Estimates for ideal, clean interfaces

With estimated r2SCAN+rVV10, we obtain for barium (110) in contact with lanthanum aluminate (11−20) (remark: this method failed a lab check: a work of adhesion's change between two substrates) a work of separation of 0.93 J/m². Calculations on lead (001) in contact with yttrium orthovanadate (100) with estimated r2SCAN+rVV10 (remark: this method failed a lab check: a work of adhesion's change between two substrates) yield a work of separation of 0.39 J/m². With estimated r2SCAN+rVV10, we obtain for calcium (111) in contact with gallium phosphate (01−12) (remark: this method failed a lab check: a work of adhesion's change between two substrates) a work of separation of 2.49 J/m². Calculations on copper (111) in contact with gallium nitride (11−20) with estimated r2SCAN+rVV10 (remark: this method failed its lab check) yield a work of separation of 1.77 J/m². With estimated r2SCAN+rVV10, we obtain for a film of cubic palladium (111) on cubic titanium nickel tin (110) (remark: this method failed a lab check: work of separation) a work of separation of 4.18 J/m². Calculations on a film of trigonal silicon nitride (10-10) on orthorhombic calcium zirconate (100) with estimated r2SCAN+rVV10 yield a work of separation of 3.66 J/m². Calculations on a film of orthorhombic CaPtO3 (011) on cubic ScPtSb (100) with estimated r2SCAN+rVV10 yield a work of separation of 2.33 J/m². With estimated r2SCAN+rVV10, we obtain for P4/mmm TiAl(101) on P-3m1 ZrS2(0001) (remark: this method failed a lab check: work of separation) a work of separation of 1.44 J/m². With estimated r2SCAN+rVV10, we obtain for Fd-3m TiW(100) [bcc (100)] on P42/mnm RuO2(101) a work of separation of 5.12 J/m². Calculations on a film of cubic LaZn (110) on trigonal silica (10-10) with estimated r2SCAN+rVV10 (remark: this method failed a lab check: work of separation) yield a work of separation of 3.23 J/m². With estimated r2SCAN+rVV10, we obtain for a film of cubic platinum (110) on tetragonal strontium disulfide (112) (remark: this method failed a lab check: work of separation) a work of separation of 2.04 J/m². Calculations on a film of cubic V3Ge (100) on hexagonal titanium monoselenide (10-10) with estimated r2SCAN+rVV10 yield a work of separation of 2.45 J/m². Calculations on copper (001) in contact with scandium oxide (110) with estimated r2SCAN+rVV10 (remark: this method failed a lab check: a work of adhesion's change between two substrates) yield a work of separation of 1.25 J/m². Calculations on a film of hexagonal hafnium (10-10) on orthorhombic nickel monosilicide (011) with estimated r2SCAN+rVV10 yield a work of separation of 5.2 J/m². With estimated r2SCAN+rVV10, we obtain for a film of trigonal Ag2BaS2 (0001) on orthorhombic lead chloride (001) a work of separation of 0.51 J/m². With estimated r2SCAN+rVV10, we obtain for a film of tetragonal InGaSb2 (100) [zincblende (110)] on cubic silver oxide (100) a work of separation of 1.53 J/m².